Machine-learning estimates, not calculations

When the Ta interstitial carrying total charge +2 in TiO2 (rutile) is calculated with ML-r2SCAN, the long-range migration barrier is 1.88 eV.
We ran ML-predicted HSE06 on O on Zn's site next to a vacancy of O in crystalline InGaZnO4, with Ga and Zn ordered in rows and found that its binding energy with the Fermi level at the valence band's top is -0.23 eV.
When Ta hopping via vacancies in Ga2O3 in C2/m (β-phase, on Ga's site, paired with a vacancy of Ga, charge -3) is calculated with ML-predicted HSE06, the hopping barrier for long-range diffusion is 2.56 eV.
When the 1NN complex of the Sn-on-La substitution with Si substituting for La in hexagonal La2O3 in P-3m1 is calculated with ML-HSE06, the E_B (neutral) is 2.27 eV.
We ran ML-estimated HSE06 on S on As's site next to interstitial K in zinc-blende GaAs and found that its binding energy (positive if they attract) (S_As(+1) + K_i(+1) → S_As–K_i(+2)) is -0.36 eV.
When a nearest-neighbor pair of a nitrogen atom at an interstitial site and molybdenum in place of one gallium atom in hexagonal GaN is calculated with ML-HSE06, the charge-conserving binding energy for Mo_Ga(+1) + N_i(0) → Mo_Ga–N_i(+1) is 1.61 eV.
We ran ML-predicted HSE06 on the first-neighbour pair formed by one Nb atom in place of a host Hf atom and the Nb_Hf substitutional defect in m-HfO2 and found that its pair binding energy for a Fermi level at the conduction band's bottom is -0.09 eV.
We ran ML-estimated HSE06 on a vacant O site as a nearest neighbour of one Cu atom in an interstitial position in α-Al2O3 (remark: shallow levels aren't counted) and found that its 0/-1 charge-state transition energy above the VBM is 6.95 eV.
We ran estimated HSE06 on As on the Te sublattice immediately neighbouring one W atom in place of a host Cd atom in zinc-blende CdTe and found that its association energy for As_Te(-1) + W_Cd(+2) → As_Te–W_Cd(+1) is 0.94 eV.
When the Hf_B-Na_B pair in h-BN is calculated with surrogate HSE06 (remark: shallow levels aren't counted), the transition level above valence band (-1/-2) is 5.36 eV.
When W substituting for In beside Ca replacing an In atom in bixbyite In2O3 in Ia-3 is calculated with surrogate HSE06, the complex binding energy for total charge +2 is 1.35 eV.
When interstitially diffusing Ta, q = +1 in HfSiO4 (zircon-type) is calculated with ML-predicted r2SCAN, the kinetic barrier to long-range diffusion is 0.5 eV.
We ran ML-estimated r2SCAN on migration of interstitial Be in ZrSiO4 in I41/amd (zircon-type, charge +2) and found that its migration enthalpy is 0.37 eV.
When Ta on Si's site next to interstitial H in beta-Si3N4 is calculated with ML-HSE06, the energy gain upon Ta_Si(+1) + H_i(+1) → Ta_Si–H_i(+2) is -0.51 eV.
When the Ag_Si-La_Si pair in sinoite (Si2N2O) is calculated with ML-predicted HSE06 (remark: shallow levels aren't counted), the transition level above valence band (-1/-2) is 2.26 eV.
We ran ML-estimated HSE06 on C occupying one Si site and one Ni atom in an interstitial position on neighbouring sites in 4H-SiC in P63mc and found that its fixed-charge binding energy (q = -1) is 1.27 eV.
When Be on Mo's site next to Se on S's site in 2H-MoS2 in P63/mmc is calculated with estimated HSE06, the neutral-state association energy is 0.29 eV.
When migration of interstitial nitrogen in LiTaO3 in R3c (rhombohedral, charge -1) is calculated with estimated r2SCAN, the long-range migration barrier is 0.93 eV.
When a nearest-neighbor pair of a Zn_Al substitution and Ca at an Al site in zinc-blende AlAs in F-43m is calculated with ML-HSE06 (remark: shallow levels aren't counted), the ε(0/-1) above the valence band maximum is 0.33 eV.
When a complex of I substituting for O and a H atom at an interstitial site in alpha-quartz SiO2 in P3221 is calculated with ML-predicted HSE06, the complex binding energy with E_F at the valence band's top is -0.98 eV.
When Si on interstitial sites [-2] in wurtzite AlN is calculated with ML-r2SCAN, the hopping barrier for long-range diffusion is 1.41 eV.
We ran ML-HSE06 on S migration by the interstitial mechanism in GaP in F-43m (zinc-blende, charge 0) and found that its migration enthalpy is 1.08 eV.
When N occupying one O site as a nearest neighbour of Zn occupying one Ti site in tetragonal SrTiO3 is calculated with ML-HSE06, the binding energy (positive if they attract) (N_O(+5) + Zn_Ti(-2) → N_O–Zn_Ti(+3)) is 1.24 eV.
When an In_Zr substitution next to a Ti atom occupying a Hf site in HfZrO4 in Pc (an ordered alloy) is calculated with ML-estimated HSE06, the binding energy (positive if they attract) (In_Zr(-1) + Ti_Hf(-2) → In_Zr–Ti_Hf(-3)) is -0.22 eV.